Calculated results with some random noise added

crystal  symmetry  case  method  remark  result
ZrO2  P21/c  mobile interstitial Sn in the 0 charge state, monoclinic  approximate r2SCAN  -  migration barrier (along [1 0 1]) 2.47 eV
NiSi2  Fm-3m  Ru migration by the vacancy mechanism, fluorite-type, on Ni's site, paired with a vacancy of Ni  approximate r2SCAN  The final single points moved r2SCAN's barrier by +0.33 eV, so it depends on the k-points, or on which electronic state a run finds; In r2SCAN the search met a form with two or more host atoms on other elements' sites, 2.3 eV under the path's top; The r2SCAN search in 96 sites also met a path whose top is at only about 3.0 eV  migration barrier (in all three dimensions) 4.49 eV
WS2  -  interstitial Co atom in the 0 charge state, bulk 2H, unpaired electrons: 1  approximate r2SCAN  -  migration energy (within the (0 0 1) plane) 1.07 eV
wurtzite AlN  -  complex of an extra, interstitial N atom and an extra, interstitial N atom  approximate HSE06  -  pair binding energy (N_i(0) + N_i(+1) → N_i–N_i(+1)) 2.18 eV
diamond cubic Si  Fd-3m  Zn at a Si site beside substitutional Al on the Si sublattice  approximate HSE06  -  Fermi-level-dependent binding energy at the valence band's top 1.33 eV
monoclinic HfO2  P21/c  tin atom occupying a hafnium site beside tin at a hafnium site  approximate HSE06  -  binding energy of the pair in charge state +1 0.19 eV
Hf0.5Zr0.5O2 in hafnia's polar orthorhombic form, with Hf and Zr in alternate (001) planes  -  Ta substituting for Hf and one Sc atom in place of a host Hf atom side by side  approximate HSE06  -  association energy for Sc_Hf(-1) + Ta_Hf(+1) → Sc_Hf–Ta_Hf(0) 0.38 eV
SiC  -  O_C bound to a nearest-neighbour C vacancy carrying total charge 0, 4H  approximate HSE06  -  migration barrier (within the (0 0 1) plane) 2.94 eV
HfSiO4  I41/amd  Hf vacancy beside a P_Si substitution  approximate HSE06  P_Si–v_Hf can rearrange into a lower defect  (-1/-3) level measured from the valence band maximum 2.24 eV
zinc-blende InP  -  nearest-neighbor pair of Si on the In site and a C_P substitution  approximate HSE06  -  fixed-charge binding energy for C_P(-1) + Si_In(+1) → C_P–Si_In(0) 0.27 eV
quartz (SiO2)  P3221  one Ge atom in place of a host Si atom and a single S atom replacing O on neighbouring sites  approximate HSE06  Ge_Si–S_O(+3) may not be converged; the host may rearrange around Ge_Si–S_O(+3)  +3/+1 ionization level above the VBM 0.64 eV
sphalerite ZnTe  -  nearest-neighbor pair of chlorine substituting for tellurium and chlorine on the tellurium site  approximate HSE06  -  binding energy (positive if they attract) (Cl_Te(+1) + Cl_Te(+1) → Cl_Te–Cl_Te(+2)) 0.04 eV